Estimated by a model fitted to DFT

Q: What does ML-predicted HSE06 give for I on the O sublattice paired with the Al-on-Hf substitution at nearest-neighbour distance in monoclinic HfO2?
A: The binding energy evaluated at the host's own trapped hole's level is 3.16 eV.

Task: estimate the surrogate HSE06 result for the Sb_Zn-V_Zn pair in crystalline InGaZnO4, with Ga and Zn ordered in rows.
Answer: binding energy (positive if they attract) (Sb_Zn(+3) + v_Zn(-1) → Sb_Zn–v_Zn(+2)) 1.82 eV

Task: estimate the ML-estimated HSE06 result for the Ag_Al-Re_Al complex in alpha-Al2O3 [R-3c] (remark: shallow levels aren't counted).
Answer: +3/+2 ionization level above the VBM 0.61 eV

Task: estimate the ML-predicted HSE06 result for Fe on Si's site next to interstitial Cu in alpha-quartz SiO2 [P3221].
Answer: binding energy associated with Fe_Si(0) + Cu_i(+1) → Fe_Si–Cu_i(+1) 1.99 eV

Task: estimate the ML-HSE06 result for a complex of aluminum at a silicon site and beryllium at a carbon site in 3C-SiC [F-43m] (remark: shallow levels aren't counted).
Answer: energy of the 0/-1 transition above the valence band top 1.04 eV

Q: What does ML-HSE06 give for a complex of Br at an O site and a Na_Sn substitution in tetragonal SnO?
A: The binding energy in the neutral charge state is 1.06 eV.

Task: estimate the surrogate HSE06 result for the S_As-V_As pair with charge 0 in zinc-blende GaAs.
Answer: activation energy for migration 2.59 eV

Task: estimate the surrogate HSE06 result for Mg substituting for Sn beside substitutional In on the Sn sublattice in rutile SnO2 [P42/mnm] (remark: shallow levels aren't counted).
Answer: 0/-1 thermodynamic level below the CBM 1.82 eV

Q: What does ML-predicted HSE06 give for interstitial Mg next to interstitial vanadium (V, which isn't a vacancy) in MgO [Fm-3m]?
A: The E_bind (Mg_i^{0} + vanadium_i^{0} + e⁻ ⇌ (Mg_i-vanadium_i)^{1-}, energy released on pairing) is 1.28 eV.

Q: What does ML-estimated DFT-HSE06 give for Fe at an interstitial site paired with vanadium at an interstitial site in wurtzite gallium(III) nitride [#186]?
A: The binding energy (positive if they attract) (Fe_i(+1) + vanadium_i(+2) → Fe_i–vanadium_i(+3)) is -0.32 eV.

Task: estimate the ML-predicted HSE06 result for a complex of the Hf-on-Ga substitution and W at a site normally held by Ga at nearest-neighbour separation in beta-Ga2O3.
Answer: energy gain upon Hf_Ga(+1) + W_Ga(+1) → Hf_Ga–W_Ga(+2) -0.31 eV

Q: What does surrogate HSE06 give for B on the C sublattice paired with a single Co interstitial at nearest-neighbour distance in diamond?
A: The equilibrium binding energy at the conduction band's bottom is 0.02 eV.

Q: What does ML-HSE06 give for substitutional Hf on the Zn site with the H_i defect as its nearest neighbour in wurtzite ZnO [P63mc]?
A: The binding energy for E_F pinned at the valence band's top is -0.91 eV.

Q: What does estimated HSE06 give for a cobalt interstitial beside fluorine on the oxygen site in monoclinic ZrO2?
A: The fixed-charge binding energy (q = +2) is -0.13 eV.

Q: What does surrogate HSE06 give for Y on Zr's site next to interstitial Na in HfZrO4 [Pc] (an ordered alloy)?
A: The binding energy (Fermi level at the host's own trapped hole's level) is 0.03 eV.

Task: estimate the ML-estimated HSE06 result for substitutional Te on the Sb sublattice next to an O atom at an interstitial site in zinc-blende GaSb.
Answer: binding energy (Fermi level at the conduction band's bottom) 0.17 eV

Task: estimate the surrogate r2SCAN result for Sn migration by the vacancy mechanism in Si [Fd-3m] (diamond-cubic, on Si's site, paired with a vacancy of Si, charge +2).
Answer: kinetic barrier to long-range diffusion 1.72 eV

Q: What does surrogate HSE06 give for a single Ge atom replacing Mo as a nearest neighbour of the Mo vacancy in bulk 2H-MoS2 (remark: shallow levels aren't counted)?
A: The energy of the -1/-2 transition above the valence band top is 0.54 eV.

Q: What does ML-predicted HSE06 give for the first-neighbour pair formed by a single Al atom replacing Sc and a single B atom replacing Sc in bixbyite Sc2O3 (remark: shallow levels aren't counted)?
A: The transition level above valence band (-2/-3) is 5.63 eV.

Task: estimate the surrogate HSE06 result for Cl migration by the vacancy mechanism in Y2O3 [Ia-3] (bixbyite, on O's site, paired with a vacancy of O, charge +1).
Answer: migration energy 2.79 eV

Q: What does estimated HSE06 give for the B_Ga-Ti_Ga pair in zinc-blende GaP?
A: The binding energy (Fermi level at mid-gap) is 0.06 eV.

Task: estimate the ML-DFT-HSE06 result for a complex of vanadium in an interstitial position and C on the N site in wurtzite aluminum nitride.
Answer: binding energy for C(N)× + vanadiumᵢ•• ⇌ (C(N)-vanadiumᵢ)•• (positive if bound) 2.71 eV

Task: estimate the ML-predicted HSE06 result for substitutional P on the O sublattice paired with a Zn_In substitution in bixbyite In2O3 (remark: shallow levels aren't counted).
Answer: charge transition level (+2/0) below the conduction band minimum 0.29 eV